Machine-learning estimates, not calculations

{"compound": "HfO2", "space_group": "Pca21", "system": "complex of the C_O substitutional defect and substitutional Mo on the Hf site at nearest-neighbour separation", "method": "ML-HSE06", "binding energy (positive if they attract) (C_O(+3) + Mo_Hf(+1) → C_O–Mo_Hf(+4)) [eV]": 0.84}